Properties predicted by machine learning for real and hypothetical materials (not simulated directly)

| Crystal | Theory | Remark | Gate electrode EWF [eV] |
|---|---|---|---|
| largely disordered PtTi/a-HfO2 interface | ML-r2SCAN | a learned potential made the glass; this method failed a lab check | 3.86 |
| crystalline Ti3Zn/a-Al2O3 interface, with 4.5 O/nm² at the interface | ML-r2SCAN | a learned potential made the glass; this method failed a lab check | 3.77 |
| crystalline Au3Ni/a-ZrO2 interface, with 4.5 O/nm² at the interface | ML-r2SCAN | a learned potential made the glass; this method failed a lab check | 5.92 |
| Cu3Tc/a-HfO2 interface | ML-r2SCAN | a learned potential made the glass; this method failed a lab check | 4.02 |
| crystalline MoNi/a-ZrO2 interface | ML-r2SCAN | a learned potential made the glass; this method failed a lab check | 4.11 |
| largely disordered TlNb/a-Al2O3 interface | ML-r2SCAN | a learned potential made the glass; this method failed a lab check | 3.95 |
| CaRu on amorphous HfSiO4 | ML-r2SCAN | a learned potential made the glass; this method failed a lab check | 3.70 |
| crystalline Zr3Ti/a-HfO2 interface | ML-r2SCAN | a learned potential made the glass; this method failed a lab check | 3.58 |
| crystalline W3Nb on amorphous HfSiO4 with 4.5 O/nm² between them | ML-r2SCAN | a learned potential made the glass; this method failed a lab check | 4.47 |
| Sc3Ru on amorphous HfO2 | ML-r2SCAN | a learned potential made the glass; this method failed a lab check | 3.33 |
| crystalline TaVC2 on amorphous HfSiO4 | ML-r2SCAN | a learned potential made the glass; this method failed a lab check | 4.52 |
| BiCu on amorphous Al2O3 | ML-r2SCAN | a learned potential made the glass; this method failed a lab check | 4.37 |
| crystalline Ni3Cr/a-ZrO2 interface | ML-r2SCAN | a learned potential made the glass; this method failed a lab check | 4.33 |
| NiTa/a-HfO2 interface | ML-r2SCAN | a learned potential made the glass; this method failed a lab check | 3.88 |
| FePd/a-HfSiO4 interface | ML-r2SCAN | a learned potential made the glass; this method failed a lab check | 4.78 |
| crystalline Ca3Nb/a-HfO2 interface | ML-r2SCAN | a learned potential made the glass; this method failed a lab check | 3.29 |
| Tl3W on amorphous HfSiO4 | ML-r2SCAN | a learned potential made the glass; this method failed a lab check | 4.04 |
| CaIn on amorphous ZrO2 | ML-r2SCAN | a learned potential made the glass; this method failed a lab check | 3.55 |
| crystalline Au3Ta/a-Al2O3 interface | ML-r2SCAN | a learned potential made the glass; this method failed a lab check | 4.64 |
| Ba3W/a-SiO2 interface | ML-r2SCAN | a learned potential made the glass; this method failed a lab check | 2.81 |
| Ir3Sr/a-SiO2 interface | ML-r2SCAN | a learned potential made the glass; this method failed a lab check | 3.13 |
| crystalline Ru3Rh/a-HfO2 interface, with 7 O/nm² at the interface | ML-r2SCAN | a learned potential made the glass; this method failed a lab check | 5.70 |
| Nb3Lu on amorphous HfO2 | ML-r2SCAN | a learned potential made the glass; this method failed a lab check | 3.43 |
| crystalline IrNb on amorphous Al2O3 with 4.5 O/nm² between them | ML-r2SCAN | a learned potential made the glass; this method failed a lab check | 4.69 |
| crystalline PtHf/a-HfSiO4 interface, with 7 O/nm² at the interface | ML-r2SCAN | a learned potential made the glass; this method failed a lab check | 4.40 |
| largely disordered CrHf/a-Al2O3 interface | ML-r2SCAN | a learned potential made the glass; this method failed a lab check | 3.53 |
| largely disordered Ba3Ir/a-ZrO2 interface, with 4.5 O/nm² at the interface | ML-r2SCAN | a learned potential made the glass; this method failed a lab check | 3.37 |
| MoRu on amorphous Al2O3 | ML-r2SCAN | a learned potential made the glass; this method failed a lab check | 4.17 |
| Cr3Cd on amorphous Al2O3 | ML-r2SCAN | a learned potential made the glass; this method failed a lab check | 3.97 |
| crystalline Au3V/a-HfSiO4 interface, with 2 O/nm² at the interface | ML-r2SCAN | a learned potential made the glass; this method failed a lab check | 5.30 |
| crystalline VWN2/a-HfO2 interface | ML-r2SCAN | a learned potential made the glass; this method failed a lab check | 3.91 |
| Ir3Mo on amorphous SiO2 | ML-r2SCAN | a learned potential made the glass; this method failed a lab check | 4.67 |